Values estimated by a neural network.

formula, functional, remark, valence offset (film less substrate) [eV]
SrNiF6(11-20) [R-3m] covered by CdS(11-20) [P6_3mc], ML-r²SCAN+rVV10 with HSE06 band edges, -, 2.95
P4/nmm LaSF(001) on R-3c Al2O3(0001), ML-r²SCAN+rVV10 with HSE06 band edges, -, 0.62
RbDyO2(10-11) [R-3m] covered by Cu2HgSiTe4(001) [I-42m], ML-r²SCAN+rVV10 with HSE06 band edges, 4f levels left out, 2.11
NaMgAs(001) [P4/nmm] covered by NaI(100) [Fm-3m], ML-r²SCAN+rVV10 with HSE06 band edges, -, -2.00
CaCN2(01-12) [R-3m] covered by KrF2(112) [I4/mmm], ML-r²SCAN+rVV10 with HSE06 band edges, -, -2.63
P2/c InNbO4(110) on Pnma YScO3(100), ML-r²SCAN+rVV10 with HSE06 band edges, -, -0.41
Mg3Nb6O11(11-20) [P-3m1] covered by KTbS2(10-14) [R-3m], ML-r²SCAN+rVV10 with HSE06 band edges, 4f levels left out, -1.78
ZnGeP2(100) [I-42d] covered by SrMnO3(100) [Pm-3m], ML-r²SCAN+rVV10 with HSE06 band edges, -, -1.05
R-3m Ba3Nb2O8(01-12) on Fm-3m CuCl(110), ML-r²SCAN+rVV10 with HSE06 band edges, -, -2.52
R-3 Ba2BiSbO6(01-12) on I-42m Cu2HgSiTe4(001), ML-r²SCAN+rVV10 with HSE06 band edges, -, -0.91
P42/mnm ZnF2(110) on Pbca HfO2(010), ML-r²SCAN+rVV10 with HSE06 band edges, -, -0.72
"Ba4Ta2O9(0001) [P6_3/m] covered by MoS2(0001) [P6_3/mmc], coincidence cell 2", ML-r²SCAN+rVV10 with HSE06 band edges, -, -0.40
SrP2O6(10-12) [P-31m] covered by Rb2PtS2(001) [Immm], ML-r²SCAN+rVV10 with HSE06 band edges, -, 5.64
"Ca4P2O(001) [I4/mmm] covered by HfO2(100) [Pca2_1], coincidence cell 2", ML-r²SCAN+rVV10 with HSE06 band edges, -, -3.60
Ba5Ta4O15(0001) [P-3m1] covered by Ca3Ti2O7(110) [Cmc2_1], ML-r²SCAN+rVV10 with HSE06 band edges, -, 0.25
ScAlN2(110) [Pmc2_1] [wurtzite (10-10)] covered by KI(100) [Fm-3m], ML-r²SCAN+rVV10 with HSE06 band edges, -, -1.18
AlAs(110) [F-43m] covered by ZnS(100) [F-43m], ML-r²SCAN+rVV10 with HSE06 band edges, -, -1.07
MgGeO3(110) [C2/c] covered by Rb2S(111) [Fm-3m], ML-r²SCAN+rVV10 with HSE06 band edges, -, 3.59
LiC(011) [Immm] covered by NaF(100) [Fm-3m], ML-r²SCAN+rVV10 with HSE06 band edges, -, -2.80
BaHBr(001) [P4/nmm] covered by BiO2(100) [C2/c], ML-r²SCAN+rVV10 with HSE06 band edges, -, -0.51
"Si(110) [Fd-3m] covered by MgB4(001) [Pnma], coincidence cell 3", ML-r²SCAN+rVV10 with HSE06 band edges, -, 0.83
ScAlN2(010) [Pmc2_1] [wurtzite (10-10)] covered by YNiBi(110) [F-43m], ML-r²SCAN+rVV10 with HSE06 band edges, -, 2.43
"MoSe2(0001) [P6_3/mmc] covered by BiPO4(0001) [P3_121], coincidence cell 2", ML-r²SCAN+rVV10 with HSE06 band edges, -, -2.25
PtF4(010) [Fdd2] covered by GeTe(11-20) [R3m], ML-r²SCAN+rVV10 with HSE06 band edges, -, 2.12
NaYS2(0001) [R-3m] covered by AlSb(110) [F-43m], ML-r²SCAN+rVV10 with HSE06 band edges, -, -0.33
CaSc2O4(100) [Pnma] covered by In2S3(001) [I4_1/amd], ML-r²SCAN+rVV10 with HSE06 band edges, -, 0.63
BiNbO4(010) [Pnna] covered by SrZnO2(101) [Pnma], ML-r²SCAN+rVV10 with HSE06 band edges, -, 0.45
CaMg2Sb2(0001) [P-3m1] covered by ZnAl2Se4(100) [I-4], ML-r²SCAN+rVV10 with HSE06 band edges, -, -3.00
SnO2(100) [P4_2/mnm] covered by AlGaN2(100) [Pmc2_1] [wurtzite (11-20)], ML-r²SCAN+rVV10 with HSE06 band edges, -, 1.15
Fm-3m RbCl(100) on Pm-3m LaAlO3(110), ML-r²SCAN+rVV10 with HSE06 band edges, -, -0.95
CaO2H2(0001) [P-3m1] covered by Ge2As2Te5(0001) [P-3m1], ML-r²SCAN+rVV10 with HSE06 band edges, -, 1.40
"LaCuOSe(100) [P4/nmm] covered by PbSe(100) [Fm-3m], coincidence cell 2", ML-r²SCAN+rVV10 with HSE06 band edges, -, 0.20